Machine-learning estimates, not calculations

[estimated r2SCAN+rVV10] film of fcc Pt(110) on enargite Cu₃AsS₄(010) (remark: this method failed a lab check: work of separation): work of separation (WoS) = 2.2 J m-2
[estimated r2SCAN+rVV10] film of hexagonal LaGa₂(10-11) on tetragonal WSi₂(101): work of separation (WoS) = 2.2 J m-2
[estimated r2SCAN+rVV10] film of fcc Cu(100) on tetragonal Ba₂ZnN₂(110) (remark: this method failed a lab check: work of separation): work of separation (WoS) = 1.3 J m-2
[estimated r2SCAN+rVV10] P63/mmc Lu(0001) on P212121 BaSiO3(001) (remark: this method failed a lab check: work of separation): work of separation (WoS) = 1.2 J m-2
[estimated r2SCAN+rVV10] film of hexagonal NbB₂(11-20) on orthorhombic BiInO₃(100) (remark: this method failed a lab check: work of separation): work of separation (WoS) = 2.3 J m-2
[estimated r2SCAN+rVV10] P21/c MoO2(010) on P3121 GeO2(10-10) (remark: this method failed a lab check: work of separation): work of separation (WoS) = 2 J m-2
[estimated r2SCAN+rVV10] film of antifluorite Rh₂P(100) on L21 Co₂FeAl(100): work of separation (WoS) = 5.5 J m-2
[estimated r2SCAN+rVV10] film of cubic ScS(100) on cubic LaS(100): work of separation (WoS) = 0.7 J m-2
[estimated r2SCAN+rVV10] film of TiSi₂(010) (Fddd) on tetragonal CuAu(110): work of separation (WoS) = 2.7 J m-2
[estimated r2SCAN+rVV10] film of cubic CoAl₂O₄(100) on perovskite YScO₃(100): work of separation (WoS) = 2.6 J m-2
[estimated r2SCAN+rVV10] film of hexagonal Ti₂GaC(0001) on monoclinic Ga₄GeO₈(20-1) (remark: this method failed a lab check: work of separation): work of separation (WoS) = 3 J m-2
[estimated r2SCAN+rVV10] Rh(001) on top of PbO(001) (remark: this method failed a lab check: a work of adhesion's change between two substrates): interfacial cleavage energy = 1.4 J m-2
[estimated r2SCAN+rVV10] film of orthorhombic V₂B₃(010) on cubic ZrMo₂(110): work of separation (WoS) = 4.9 J m-2
[estimated r2SCAN+rVV10] film of cubic ZrRu(111) on rhombohedral Bi(0001): work of separation (WoS) = 2.6 J m-2
[estimated r2SCAN+rVV10] film of tetragonal Mo₅Si₃(110) on cubic LaRh₂(111): work of separation (WoS) = 3.4 J m-2
[estimated r2SCAN+rVV10] Fm-3m Ni(111) on I4/mcm Fe2B(001): work of separation (WoS) = 4.4 J m-2